Estimates for ideal, clean interfaces

Q: What does surrogate r2SCAN+rVV10 give for a ScPt3(110)/InS(101) junction (remark: this method failed a lab check: work of separation)?
A: The separation work is 2.04 J/m².

Task: estimate the surrogate r2SCAN+rVV10 result for an AgCd2GaS4(100)/Ag2GeS3(110) junction.
Answer: separation work 1.02 J/m²

Task: estimate the surrogate r2SCAN+rVV10 result for an YGe(001)/MoSe2(0001) junction (remark: this method failed a lab check: work of separation).
Answer: separation work 0.7 J/m²

Task: estimate the surrogate r2SCAN+rVV10 result for a hexagonal YSi2(11-20)/LaOF(101) junction (remark: this method failed a lab check: work of separation).
Answer: separation work 1.31 J/m²

Q: What does surrogate r2SCAN+rVV10 give for Pbam Pb3O4(100) on F-43m CuBr(110)?
A: The separation work is 0.43 J/m².

Task: estimate the surrogate r2SCAN+rVV10 result for a rock-salt NbN(100)/BaS3(100) junction (remark: this method failed a lab check: work of separation).
Answer: separation work 0.97 J/m²

Task: estimate the surrogate r2SCAN+rVV10 result for Cr(110) on BaO(110) (rock salt structure) (remark: this method failed a lab check: a work of adhesion's change between two substrates).
Answer: ideal work of separation (W_sep) 1.56 J/m²

Task: estimate the surrogate r2SCAN+rVV10 result for P63/mcm Hf5Si3(0001) on Im-3m W(110).
Answer: separation work 4.68 J/m²

Task: estimate the surrogate r2SCAN+rVV10 result for a cubic ZnS(110)/KNO3(11-20) junction.
Answer: separation work 0.34 J/m²

Q: What does surrogate r2SCAN+rVV10 give for a Na2PtO2(001)/AlGaAs2(100) [zincblende (110)] junction?
A: The separation work is 0.38 J/m².

Q: What does surrogate r2SCAN+rVV10 give for Pnma TiSi(001) on R-3m RbLaS2(0001) (remark: this method failed a lab check: work of separation)?
A: The separation work is 0.3 J/m².

Task: estimate the surrogate r2SCAN+rVV10 result for a Co2Al9(001)/VN(100) junction.
Answer: separation work 2.1 J/m²

Task: estimate the surrogate r2SCAN+rVV10 result for a SiTe2(0001)/Nb3B4(001) junction.
Answer: separation work 3.01 J/m²

Task: estimate the surrogate r2SCAN+rVV10 result for Fd-3m LiZn(111) on P42/nmc HfO2(101) (remark: this method failed a lab check: work of separation).
Answer: separation work 1.05 J/m²

Q: What does surrogate r2SCAN+rVV10 give for a ZrNi3(10-10)/cubic C(111) junction (remark: this method failed a lab check: work of separation)?
A: The separation work is 4.94 J/m².

Task: estimate the surrogate r2SCAN+rVV10 result for Pm-3m ThRh3(110) on Fd-3m Mg2GeO4(110) (remark: this method failed a lab check: work of separation).
Answer: separation work 2.55 J/m²

Task: estimate the surrogate r2SCAN+rVV10 result for a PdCoO2(01-12)/Na3AgO2(110) junction (remark: this method failed a lab check: work of separation).
Answer: separation work 1.14 J/m²

Task: estimate the surrogate r2SCAN+rVV10 result for P6/mmm VB2(10-12) on P4/nmm CaHCl(001) (remark: this method failed a lab check: work of separation).
Answer: separation work 0.49 J/m²

Task: estimate the surrogate r2SCAN+rVV10 result for Re(0001)/MoO3(100) (molybdite type) (remark: this method failed a lab check: a work of adhesion's change between two substrates).
Answer: ideal work of separation (W_sep) 1.33 J/m²

Q: What does surrogate r2SCAN+rVV10 give for I-4 Ni3P(110) on P63/mmc Ti(10-10)?
A: The separation work is 4.32 J/m².

Task: estimate the surrogate r2SCAN+rVV10 result for Fm-3m Rh(110) on F-43m GaAs(110) (remark: this method failed a lab check: work of separation).
Answer: separation work 3.05 J/m²

Q: What does surrogate r2SCAN+rVV10 give for a Cu(111)/TmIn3(111) junction?
A: The separation work is 2.45 J/m².

Task: estimate the surrogate r2SCAN+rVV10 result for a Nb(110)/LaRh2(110) junction.
Answer: separation work 4.04 J/m²

Q: What does surrogate r2SCAN+rVV10 give for a Ta3Al2C(100)/Ba2ZrS4(001) junction (remark: this method failed a lab check: work of separation)?
A: The separation work is 1.8 J/m².